Calculated results with some random noise added

formula	space group	system	functional	remark	result
quartz (SiO2)	P3221	complex of substitutional Zr on the Si site and a single As atom replacing Si at nearest-neighbour separation	approximate HSE06	-	binding energy of the neutral pair 0.07 eV
wurtzite GaN	-	single Sc atom replacing Ga next to an extra Ga atom between lattice sites	approximate HSE06	Sc_Ga–Ga_i(+3) has rearranged away from the named sites	binding energy when E_F lies at mid-gap 1.18 eV
monoclinic ZrO2	-	Ti on the Zr site next to a F_i interstitial	approximate HSE06	Ti_Zr–F_i(+1) can rearrange into a lower defect; Ti_Zr–F_i(+1) is lower with its parts further apart; the host may rearrange around Ti_Zr–F_i(+1); a lower state of Ti_Zr–F_i(+1) may be missing; Ti_Zr–F_i can rearrange into a lower defect; F_i(+1) can rearrange into a lower defect; F_i can rearrange into a lower defect	association energy for Ti_Zr(0) + F_i(+1) → Ti_Zr–F_i(+1) 0.25 eV
monoclinic HfO2	-	nearest-neighbour pair of the N-on-O substitution and a single Ba atom replacing Hf	approximate HSE06	the host may rearrange around Ba_Hf–N_O(+3); the host may rearrange around Ba_Hf(0); the host may rearrange around N_O(+3)	binding energy (positive if they attract) (Ba_Hf(0) + N_O(+3) → Ba_Hf–N_O(+3)) 3.32 eV